crystal & symmetry & system & theory & remark & result \\
\hline
β-AlIn$_{0.25}$Ga$_{0.75}$O$_{3}$–β-Al$_{1.25}$In$_{0.25}$Ga$_{0.5}$O$_{3}$ heterointerface on a ($\bar{2}$01) β-Al$_{1.5}$Ga$_{0.5}$O$_{3}$ substrate & - & - & an ML model of a dielectric-dependent hybrid with spin–orbit coupling & this method failed a lab check & VBO (β-AlIn$_{0.25}$Ga$_{0.75}$O$_{3}$ relative to β-Al$_{1.25}$In$_{0.25}$Ga$_{0.5}$O$_{3}$) 0.07 eV \\
cubic Ca$_{3}$SnO (110)/half-Heusler LiAlSi (110) junction, coincidence cell 2 & - & - & ML-r2SCAN+rVV10 with HSE06 band edges & - & VBO (Ca$_{3}$SnO relative to LiAlSi) 0.66 eV \\
Cu$_{2}$Zn$_{2}$Ge$_{3}$I$_{12}$ & #2 & - & ML-r2SCAN meta-GGA & - & clamped-ion permittivity ε$_{∞}$ computed with the r2SCAN functional 5.73 \\
InP/In0.625Ga0.375As on GaSb(001) & - & - & ML-HSE06 with spin–orbit coupling & this method failed a lab check & VBO (InP relative to In$_{0.625}$Ga$_{0.375}$As) -0.36 eV \\
tetragonal Ti$_{5}$Si$_{4}$ (001) deposited on cubic RbI (100) & - & - & ML-r2SCAN+rVV10 & this method failed a lab check & W$_{sep}$ 0.71 J/m² \\
BaCu2Si & R3m & - & ML-rev-vdW-DF2 & - & heat of formation -0.26 eV/atom \\
tellurium magnesium zinc niobium oxide glass (Te$_{0.66}$Mg$_{0.18}$Zn$_{0.08}$Nb$_{0.08}$O$_{1.78}$) & - & - & ML-r2SCAN+rVV10 & a learned potential made the glass & formation energy -1.56 eV/atom \\
β-AlGaO$_{3}$–β-(Al$_{0.75}$In$_{0.25}$)$_{2}$O$_{3}$ heterointerface on a (010) β-Ga$_{2}$O$_{3}$ substrate & - & - & an ML model of a dielectric-dependent hybrid with spin–orbit coupling & this method failed a lab check & CBO (β-Al$_{1.5}$In$_{0.5}$O$_{3}$ relative to β-AlGaO$_{3}$) -0.29 eV \\
Mg$_{6}$Zn$_{3}$Fe$_{3}$Sn$_{2}$Pt$_{2}$ & #164 & - & ML-r2SCAN meta-GGA & - & bulk modulus B$_{0}$ 85 GPa \\
Ag2BeSnSe4 & I-4 & As on Se's site & ML-r2SCAN+rVV10 with HSE06 band edges & further charges may be stable & ε(0/-) − E$_{v}$ 0.84 eV \\
Ba$_{2}$ScGaS$_{5}$ & #36 & barium vacancy (V$_{\mathrm{Ba}}$), in the growth that favours it most & ML-r2SCAN with HSE06 band edges & further charges may be stable & formation energy ΔE$_{f}$ with the Fermi level at the center of the bandgap 1.32 eV \\
BaAl3In3CuSbPd & Cmcm & - & ML-r2SCAN meta-GGA & - & plasma frequency 3.98 eV \\